Surrogate-model predictions

Q: What does ML-r2SCAN+rVV10 give for Si-terminated La₂SiO₅ (010) (X1 oxyorthosilicate structure) with an Ag (001) overlayer (remark: this method failed a lab check: a work of adhesion's change between two substrates)?
A: The reversible work per unit area to separate the interface into two free surfaces is 0.65 J/m^2.

Task: estimate the ML-r2SCAN+rVV10 result for ZrB₂ (11-20) (P6/mmm) on IrO₂ (101) (P4₂/mnm).
Answer: work per unit area to separate the interface into two free surfaces 4.18 J/m^2